Q: What does ML-DFT-HSE06 give for Mg$_{32}$OSe$_{25}$S$_6$ in No. 160?
A: The estimated band gap is 3.26 eV.

Q: What does ML-r²SCAN+rVV10 give for Cmcm YBO3(100) on Fm-3m RbCl(110) (remark: this method failed a lab check)?
A: The ideal work of separation is 0.75 J/m².

Q: What does ML-r²SCAN+rVV10 with HSE06 band edges give for a Pt(111)/YF$_3$(001) (β-YF3 structure) stack?
A: The n-type Schottky barrier is 5.49 eV.

Task: estimate the ML-r²SCAN+rVV10 result for Pb$_2$Sc$_2$Se$_4$S in No. 164.
Answer: average lattice thermal conductivity κ$_L$ at room temperature without isotope scattering (Boltzmann transport equation, r2SCAN) 1.36 W/m·K

Q: What does ML-r²SCAN+rVV10 with HSE06 band edges give for Td-WTe$_2$/single-layer HfS$_2$ (remark: this method failed a lab check)?
A: The n-type Schottky barrier is 0.24 eV.

Task: estimate the ML-r²SCAN+rVV10 result for Cd$_3$GaSbSe$_2$S in No. 25.
Answer: average lattice thermal conductivity κ$_L$ at room temperature without isotope scattering (Boltzmann transport equation, r2SCAN) 4.3 W/m·K

Task: estimate the ML-DFT-r2SCAN result for Zr4Co3Cu in C2/m.
Answer: electron-phonon resistivity at 300 K 60 micro-ohm cm

Q: What does ML-DD-RSH-CAM give for P$_\text{i}$ in BP in No. 216 (remark: further charges may be stable)?
A: The trap level E$_t$ − E$_v$ (0/+1) is 0.64 eV.